Estimates, from a fitted model

For each compound: ML-estimated volume per atom [Å³]; ML-estimated melting point [K]
K3P11H9N3 | 17.5 577
LiGaH₉S₂N | 11.8 457
Ba₃MgPtO₆ | 15.4 1897
N₃P₃Rb₅S₁₆ | 26 584
Cs₅Hg₂Cl₄Br₅ [I4/mcm, tetragonal] | 38 661
RbAl3Se2O6F6 | 13.5 986
K₁.₉₆Na₀.₀₄O | 22 1016
Sr₂ErBr₇ | 33 996
Li4O17P5Zr2 | 12.4 1406
P₂H₁₀HgO₆S₄Br₂ | 14.4 495
Ca₂CdTe₃ | 31 1372
LaO0.15F0.85BiTe2 | 28 1291
MgB₁₂Ru₂ | 8.1 2176
BrH8MgC3PO6 | 11.0 581
Si₅I₆O₅SbBr | 29 665
CsHg₅I₁₁ | 42 568